Approximate values: calculated results with some random noise added.

Estimated hole injection barrier for Fd-3m TiW(110) [bcc (110)] on F-43m ScAuSn(110) (remark: this method failed a lab check: a barrier's change between two metals on one substrate) (approximate r2SCAN+rVV10 with HSE06 band edges): 0.08 eV.
What does approximate r2SCAN+rVV10 with HSE06 band edges give for the Ec(film) - Ec(substrate) of the wolframite-type InNbO4 (110)/rhombohedral InF3 (10-14) heterojunction? about -0.6 eV.
At the approximate r2SCAN level, the ΔE_seg (bulk Si → interface) for As_Ge or As_Si at the Si0.5Ge0.5/Si(001) interface (0.84×10¹⁴ per cm²) (remark: the alloy is an ordered stand-in) is about 0.08 eV.
For Cl migration by the interstitial mechanism in HfSiO4 (I41/amd, zircon-type, charge -1) (remark: In r2SCAN a form with the displaced host atom further from the guest, or the host further rearranged, lies up to 0.6 eV below the lowest compact form), the approximate HSE06 migration barrier Em in the [0 0 1] direction is 0.07 eV.
For N_O in HfZrO4 (hafnium zirconium oxide) (#7, an ordered alloy) (remark: the host may rearrange around N_O(+5); N_O(+5) may not be converged), the approximate HSE06 (3+/5+) level relative to the valence band maximum is about 1.6 eV.
According to approximate HSE06, the complex binding energy for neutral defects (> 0 is attractive) for K on Sn's site next to N on O's site in α-SnO (P4/nmm) equals -0.44 eV.
The table lists the approximate HSE06 metastable (+/2+) level's depth below the conduction band minimum for the N_O-Si_Hf associate in HfZrO4 (hafnium zirconium oxide) (#7, an ordered alloy) as 3.2 eV.
Applied to the NbAl3/Ga2AsSb (001) contact (remark: this method failed its lab check), approximate r2SCAN with HSE06 band edges gives the electron injection barrier as -0.2 eV.
For reference, the approximate r2SCAN (VASP, relaxed) electron barrier height shift for the amorphous Ti0.50(Si,Ge)0.50 contact to Si0.5Ge0.5 with Ge replaced by Ga at film site 11 (neighbouring atoms 5 Ti, 2 Ge and 1 Si, sample 11) is -0.02 eV.
Within approximate r2SCAN with HSE06 band edges, the hole injection barrier for the crystalline AlTi–ZrO2 interface, interfacial oxygen 7 nm⁻² (remark: a learned potential made the glass; doubtful) comes to about 3.88 eV.
As for Sn in place of Ge or Si at the interface of Si on Si0.75Ge0.25(001) (1.66×10¹⁴ per cm²) (remark: the alloy is an ordered stand-in), the relative energy E_rel at the silicon site in the 1st atomic plane of Si0.75Ge0.25 (main interface site taken as zero) with approximate r2SCAN comes out at about 0.0 eV.
In the approximate r2SCAN with HSE06 band edges description of CoSi2 on InAlAs2(001) (remark: this method failed a lab check: a barrier's change between two contacts on one III–V crystal; this method failed a lab check: a barrier's change between two nitrides or other such compounds on Si or Ge), the electron injection barrier is 0.7 eV.
At the approximate HSE06 level, the metastable (2−/−) level's depth below the conduction band minimum for C_Si in quartz (SiO2) (#154) (remark: some electrons of C_Si(-2) may be the host's own; the host may rearrange around C_Si(-2)) is about 0.23 eV.
In approximate HSE06, the ΔE_seg (bulk Ge → interface) associated with S in place of Ge or Si at the interface of Ge on Si(110) (1.59×10¹⁴ per cm²) is 0.03 eV.
Q: What is the approximate r2SCAN+rVV10 with HSE06 band edges hole injection barrier for orthorhombic Bi2SiO5 (100) with an orthorhombic CaAg (001) overlayer (remark: this method failed a lab check: a barrier's change between two metals on one substrate)? A: 3.08 eV.
Applied to hexagonal InN (10-10) with a cubic ZrRh3 (100) overlayer (remark: this method failed a lab check: a barrier's change between two metals on one substrate), approximate r2SCAN+rVV10 with HSE06 band edges gives the hole injection barrier as 1.27 eV.
Next is a PtTeS/WSe2 heterobilayer (remark: unreliable, as it has next to no gap), where approximate r2SCAN+rVV10 with HSE06 band edges puts the Ec(top layer) - Ec(bottom layer) at -1.61 eV.
We consider O as an interstitial at the interface of Si0.75Ge0.25 on Si(110) (1.19×10¹⁴ per cm²) (remark: the alloy is an ordered stand-in), for which the approximate HSE06 E(interstitial in Si interior) − E(main interface site) is 0.09 eV.
